Estimated by a model fitted to DFT

ZnSe, Pt interstitial, q = 0, zinc-blende by estimated HSE06 → migration barrier 0.67 eV
wurtzite AlN, +1 state of Mn on the Al site paired with a Al vacancy by estimated HSE06 → migration enthalpy 3 eV
GaP (space group F-43m), migration of interstitial calcium, zinc-blende, charge +2 by ML-predicted r2SCAN → migration barrier 1.46 eV
TiO2 (space group P42/mnm), interstitial Mo in the +6 charge state, rutile by ML-r2SCAN → migration energy 1.27 eV
polar orthorhombic HfO2, +3 state of N_int by ML-predicted r2SCAN → migration barrier 0.88 eV
ZrO2, +2 state of the Ge interstitial, monoclinic by ML-r2SCAN → diffusion barrier 2.91 eV
rutile GeO₂ (space group P4₂/mnm), interstitial vanadium diffusion, charge state +2 by ML-predicted DFT-r2SCAN → migration barrier 1.16 eV
4H-SiC, vacancy-mediated Bi_C (V_C partner) [+2] by ML-HSE06 → energy barrier for diffusion (excluding formation) 5.92 eV
BN (space group F-43m), Br on interstitial sites, q = +1, zinc-blende by ML-predicted r2SCAN → rate-limiting migration barrier 2.58 eV
zinc-blende ZnTe, Mo atom at an interstitial site carrying total charge +3 by ML-estimated HSE06 → kinetic barrier to long-range diffusion 1.5 eV
BeO, Ga interstitial [+1], wurtzite by estimated HSE06 → energy barrier for diffusion (excluding formation) 0.79 eV
WS2 (space group P63/mmc), P migration by the interstitial mechanism, bulk 2H, charge +1 by estimated HSE06 → rate-limiting migration barrier 1.01 eV
β-Ga2O3, -3 state of the La_Ga-V_Ga pair by surrogate HSE06 → hopping barrier for long-range diffusion 2.49 eV
ZnS, Ti substituting Zn and migrating via a Zn vacancy in charge state -2, zinc-blende by estimated HSE06 → kinetic barrier to long-range diffusion 1.6 eV
Ge (space group Fd-3m), Sb interstitial in charge state +1, diamond-cubic by estimated r2SCAN → migration energy 1 eV
Al2O3, -4 state of vacancy-mediated Ba_Al (V_Al partner), θ-phase by estimated HSE06 → long-range migration barrier 3.01 eV
InP, I_P–V_P pair in charge state +1, zinc-blende by ML-estimated r2SCAN → migration energy 2.55 eV
CdTe (space group F-43m), Mn migration by the interstitial mechanism, zinc-blende, charge +1 by ML-r2SCAN → activation energy for migration 0.63 eV
GaSb (space group F-43m), 0 state of diffusing Co interstitials, zinc-blende by ML-r2SCAN → activation energy for migration 0.28 eV
SnO (space group P4/nmm), interstitial Ti diffusion, tetragonal, charge +1 by estimated HSE06 → rate-limiting migration barrier 1.13 eV
LaAlO3 (space group R-3c), N migration by the interstitial mechanism, rhombohedral, charge -1 by surrogate r2SCAN → activation energy for migration 1.27 eV
Si, interstitial Nb atoms in the -1 charge state, diamond-cubic by ML-r2SCAN → diffusion barrier 2.01 eV
Si3N4 (space group P63/m), interstitial Hf diffusion, β-phase, charge 0 by ML-predicted r2SCAN → migration barrier 1.01 eV
bixbyite Sc2O3, Sr atom at an interstitial site, q = +2 by estimated HSE06 → long-range migration barrier 1.87 eV
AlAs (space group F-43m), La migration by the interstitial mechanism, zinc-blende, charge +3 by surrogate HSE06 → migration barrier 1.83 eV
wurtzite ZnO, Ge_Zn bound to a nearest-neighbour Zn vacancy carrying total charge 0 by ML-predicted HSE06 → migration barrier 1.72 eV
zinc-blende BAs, interstitial Te, q = +1 by surrogate r2SCAN → rate-limiting migration barrier 1.7 eV
GaAs (space group F-43m), Ta_Ga-V_Ga pair with charge -1, zinc-blende by estimated r2SCAN → migration barrier 2.01 eV
ZrSiO4, Se on the O site paired with a O vacancy [+2], zircon-type by estimated r2SCAN → migration barrier 2.78 eV
TiC (space group Fm-3m), Cr on C moving with a neighbouring V_C, rock-salt by ML-predicted r2SCAN → migration barrier 4.55 eV